Machine-learning estimates, not calculations

formula & symmetry & system & functional & remark & result \\
\hline
monoclinic ZrO$_{2}$ & - & Mg–Se defect pair (Mg$_{\mathrm{Zr}}$–Se$_{\mathrm{O}}$) & estimated DFT-HSE06 & - & binding energy ((Mg$_{\mathrm{Zr}}$-Se$_{\mathrm{O}}$)$^{0}$ from Mg$_{\mathrm{Zr}}^{-2}$ + Se$_{\mathrm{O}}^{+2}$, > 0 is attractive) 2.01 eV \\
α-Al2O3 & R-3c & Si on Al's site next to interstitial Cu & ML-predicted DFT-HSE06 & - & binding energy ((Si$_{\mathrm{Al}}$-Cu$_{\mathrm{i}}$)$^{+4}$ from Si$_{\mathrm{Al}}^{+1}$ + Cu$_{\mathrm{i}}^{+3}$, > 0 is attractive) -1.03 eV \\
hafnon (HfSiO$_{4}$) & - & As–Na defect pair (As$_{\mathrm{O}}$–Na$_{\mathrm{Hf}}$) & ML-DFT-HSE06 & - & binding energy ((As$_{\mathrm{O}}$-Na$_{\mathrm{Hf}}$)$^{+1}$ from As$_{\mathrm{O}}^{+2}$ + Na$_{\mathrm{Hf}}^{-1}$, > 0 is attractive) 4.9 eV \\
cubic Y2O3 & Ia-3 & S on O's site next to interstitial F & ML-DFT-HSE06 & - & binding energy (neutral defects, > 0 is attractive) 1.33 eV \\
zinc-blende ZnTe & - & F–vacancy defect pair (F$_{\mathrm{Te}}$–Vac$_{\mathrm{Te}}$) & ML-predicted DFT-HSE06 & - & binding energy (Fermi energy at the conduction band edge, > 0 is attractive) 0.5 eV \\
Si-I & - & Ag–Ga defect pair (Ag$_{\mathrm{Si}}$–Ga$_{\mathrm{Si}}$) & estimated DFT-HSE06 & - & binding energy (neutral defects, > 0 is attractive) 1.33 eV \\
h-BN & - & F–Se defect pair (F$_{\mathrm{N}}$–Se$_{\mathrm{N}}$) & ML-estimated DFT-HSE06 & - & binding energy ((F$_{\mathrm{N}}$-Se$_{\mathrm{N}}$)$^{+1}$ from F$_{\mathrm{N}}^{0}$ + Se$_{\mathrm{N}}^{+1}$, > 0 is attractive) 0.97 eV \\
wurtzite ZnO & - & Ga–P defect pair (Ga$_{\mathrm{Zn}}$–P$_{\mathrm{O}}$) & ML-estimated DFT-HSE06 & shallow levels aren't counted & (+1/0) level relative to the valence band maximum 0.78 eV \\
molybdenite (MoS$_{2}$) & P6$_{3}$/mmc & Ca–vacancy defect pair (Ca$_{\mathrm{Mo}}$–Vac$_{\mathrm{S}}$) & ML-estimated DFT-HSE06 & shallow levels aren't counted & (0/-1) level relative to the valence band maximum 0.54 eV \\
C & Fd$\bar{3}$m & Pd–H defect pair (Pd$_{\mathrm{C}}$–H$_{\mathrm{i}}$) & ML-predicted DFT-HSE06 & - & binding energy ((Pd$_{\mathrm{C}}$-H$_{\mathrm{i}}$)$^{0}$ from Pd$_{\mathrm{C}}^{0}$ + H$_{\mathrm{i}}^{0}$, > 0 is attractive) 2.22 eV \\
monoclinic HfO2 & P21/c & Al on Hf's site next to interstitial Co & surrogate DFT-HSE06 & - & binding energy ((Al$_{\mathrm{Hf}}$-Co$_{\mathrm{i}}$)$^{+2}$ from Al$_{\mathrm{Hf}}^{-1}$ + Co$_{\mathrm{i}}^{+3}$, > 0 is attractive) 1.85 eV \\
2H-WSe$_{2}$ & - & Ca–Ga defect pair (Ca$_{\mathrm{W}}$–Ga$_{\mathrm{W}}$) & ML-estimated DFT-HSE06 & shallow levels aren't counted & (0/-1) level's depth below the conduction band minimum 1.04 eV \\
ZrSiO$_{4}$ & I4$_{1}$/amd & C–N defect pair (C$_{\mathrm{Zr}}$–N$_{\mathrm{O}}$) & ML-estimated DFT-HSE06 & - & binding energy ((C$_{\mathrm{Zr}}$-N$_{\mathrm{O}}$)$^{-1}$ from C$_{\mathrm{Zr}}^{0}$ + N$_{\mathrm{O}}^{-1}$, > 0 is attractive) 1.42 eV \\
orthorhombic Si$_{2}$N$_{2}$O & - & C$_{\mathrm{i}}$ migration, charge state 0 & estimated DFT-r2SCAN & - & migration barrier 1.98 eV \\
alpha-BeO & - & Cl–Ga defect pair (Cl$_{\mathrm{O}}$–Ga$_{\mathrm{Be}}$) & ML-DFT-HSE06 & - & binding energy (Fermi energy at the conduction band edge, > 0 is attractive) 1.18 eV \\
4H-SiC & P63mc & F on C's site next to interstitial Ni & ML-predicted DFT-HSE06 & shallow levels aren't counted & (+3/+2) level relative to the valence band maximum 0.73 eV \\
bulk 2H-WS$_{2}$ & - & Br$_{\mathrm{i}}$ migration, charge state +1 & surrogate DFT-r2SCAN & - & migration barrier 0.66 eV \\
Cu2O & Pn-3m & As migration by the interstitial mechanism, cuprite, charge +1 & ML-DFT-HSE06 & - & migration barrier 0.77 eV \\
zinc-blende BAs & - & Cd–Y defect pair (Cd$_{\mathrm{B}}$–Y$_{\mathrm{B}}$) & surrogate DFT-HSE06 & - & binding energy (Fermi energy at the conduction band edge, > 0 is attractive) -0.02 eV \\
tetragonal SnO & - & Ga–Si defect pair (Ga$_{\mathrm{Sn}}$–Si$_{\mathrm{O}}$) & ML-estimated DFT-HSE06 & - & binding energy ((Ga$_{\mathrm{Sn}}$-Si$_{\mathrm{O}}$)$^{+5}$ from Ga$_{\mathrm{Sn}}^{+1}$ + Si$_{\mathrm{O}}^{+4}$, > 0 is attractive) 1.72 eV \\
rhombohedral LaAlO$_{3}$ & - & Sb$_{\mathrm{i}}$ migration, charge state +1 & ML-predicted DFT-HSE06 & - & migration barrier 1.12 eV \\
GaP & F-43m & Mn migration by the interstitial mechanism, zinc-blende, charge +2 & surrogate DFT-r2SCAN & - & migration barrier 0.85 eV \\
α-quartz GeO$_{2}$ & P3$_{1}$21 & Be–F defect pair (Be$_{\mathrm{i}}$–F$_{\mathrm{i}}$) & surrogate DFT-HSE06 & shallow levels aren't counted & (+1/-1) level relative to the valence band maximum 5.29 eV \\
monoclinic Ga$_{2}$O$_{3}$ & - & Be–Si defect pair (Be$_{\mathrm{Ga}}$–Si$_{\mathrm{O}}$) & estimated DFT-HSE06 & - & binding energy (Fermi energy at the conduction band edge, > 0 is attractive) -0.76 eV \\
wurtzite AlN & - & Fe–Hf defect pair (Fe$_{\mathrm{Al}}$–Hf$_{\mathrm{Al}}$) & ML-estimated DFT-HSE06 & - & binding energy (neutral defects, > 0 is attractive) 2.41 eV \\
anatase TiO2 & I41/amd & Y on Ti's site next to interstitial Cr & surrogate DFT-HSE06 & shallow levels aren't counted & (0/-1) level relative to the valence band maximum 3.61 eV \\
α-quartz SiO$_{2}$ & - & K–H defect pair (K$_{\mathrm{Si}}$–H$_{\mathrm{i}}$) & ML-estimated DFT-HSE06 & shallow levels aren't counted & (+1/0) level's depth below the conduction band minimum 6.8 eV \\
In2O3 & Ia-3 & Ni migration by the interstitial mechanism, bixbyite, charge +4 & ML-predicted DFT-r2SCAN & - & migration barrier 1.7 eV \\
zinc-blende Si$_{0.5}$Ge$_{0.5}$ & - & P–Zn defect pair (P$_{\mathrm{Si}}$–Zn$_{\mathrm{Si}}$), atomically ordered alloy & surrogate DFT-HSE06 & - & binding energy ((P$_{\mathrm{Si}}$-Zn$_{\mathrm{Si}}$)$^{-1}$ from P$_{\mathrm{Si}}^{+1}$ + Zn$_{\mathrm{Si}}^{-2}$, > 0 is attractive) 0.64 eV \\
fcc Ir & - & migration of the F$_{\mathrm{Ir}}$–Vac$_{\mathrm{Ir}}$ pair & ML-estimated DFT-r2SCAN & - & migration barrier 1.41 eV \\
InGaZnO$_{4}$ & P2/m & S–vacancy defect pair (S$_{\mathrm{O}}$–Vac$_{\mathrm{In}}$), atomically ordered alloy & surrogate DFT-HSE06 & - & binding energy ((S$_{\mathrm{O}}$-Vac$_{\mathrm{In}}$)$^{+4}$ from S$_{\mathrm{O}}^{+4}$ + Vac$_{\mathrm{In}}^{0}$, > 0 is attractive) 5.65 eV \\
hexagonal La$_{2}$O$_{3}$ & - & Y–F defect pair (Y$_{\mathrm{La}}$–F$_{\mathrm{i}}$) & surrogate DFT-HSE06 & - & binding energy (neutral defects, > 0 is attractive) 0.19 eV \\